Task: estimate the ML-r2SCAN+rVV10 with HSE06 band edges result for tetragonal TaMoN (001) deposited on orthorhombic BaI2 (001) (remark: this method failed a lab check).
Answer: Schottky barrier to the conduction band 0.6 eV

Q: What does ML-r2SCAN with HSE06 band edges give for AlGaAs2 (001) contacted by Hf2Cu (remark: this method failed a lab check)?
A: The Schottky barrier to the conduction band is 0.7 eV.

Task: estimate the ML-r2SCAN result for FeTmSe3 [P63cm, #185].
Answer: ε_∞ (r2SCAN) 12

Task: estimate the ML-r2SCAN+rVV10 with HSE06 band edges result for the tetragonal Cu2S (100)/orthorhombic InPO4 (001) interface.
Answer: barrier height for holes going from Cu2S to InPO4 1.5 eV

Task: estimate the ML-r2SCAN result for the (001) face of Sc2Ge2O7 [P-1, #2].
Answer: surface energy γ 0.9 J m⁻²

Q: What does ML-r2SCAN give for a dilute Rh solute in V [Im-3m]?
A: The ΔH_sol (elemental solute reference) is -1.7 eV.

Q: What does ML-r2SCAN give for the (11-1) face of monoclinic Mo2ZrO8 [C2/c, #15] (from the bulk band edges)?
A: The ionization potential (IP) is 8.7 eV.

Task: estimate the ML-r2SCANh result for Si3PNO3 [P1, #1] (remark: without LO-TO splitting).
Answer: highest-frequency Γ mode without LO–TO splitting 1143 cm^-1